According to ML-r²SCAN, Ga3Al on amorphous SiO2 (remark: a learned potential made the glass) has an unrelaxed work of separation of 0.35 J/m2. At the ML-r²SCAN level, a crystalline OsC/a-Al2O3 stack (remark: a learned potential made the glass) shows an unrelaxed work of separation of 1.28 J/m2. At the ML-r²SCAN level, a hafnium monosilicide/a-SiO2 stack (remark: a learned potential made the glass) shows an unrelaxed work of separation of 1.39 J/m2. According to ML-r²SCAN, a crystalline TlBeN2/a-Al2O3 stack (remark: a learned potential made the glass) has an unrelaxed work of separation of 1.69 J/m2. According to ML-r²SCAN, crystalline Ta on amorphous HfSiO4 (remark: a learned potential made the glass) has an unrelaxed work of separation of 2.56 J/m2. According to ML-r²SCAN, a Sr3Ba/a-Al2O3 stack (remark: a learned potential made the glass) has an unrelaxed work of separation of 2.50 J/m2. According to ML-r²SCAN, a W3Ta/a-HfSiO4 stack (remark: a learned potential made the glass) has an unrelaxed work of separation of 2.01 J/m2. According to ML-r²SCAN, a NiLu/a-Al2O3 stack (remark: a learned potential made the glass) has an unrelaxed work of separation of 2.86 J/m2. At the ML-r²SCAN level, a Ru3Pb/a-ZrO2 stack, with 7 interfacial O atoms per nm² (remark: a learned potential made the glass) shows an unrelaxed work of separation of 2.01 J/m2. According to ML-r²SCAN, a crystalline Pt3Tc/a-SiO2 stack (remark: a learned potential made the glass) has an unrelaxed work of separation of 0.72 J/m2. At the ML-r²SCAN level, a GaSi/a-SiO2 stack (remark: a learned potential made the glass) shows an unrelaxed work of separation of 0.49 J/m2. At the ML-r²SCAN level, a largely disordered WTc/a-Al2O3 stack, with 4.5 interfacial O atoms per nm² (remark: a learned potential made the glass) shows an unrelaxed work of separation of 2.22 J/m2.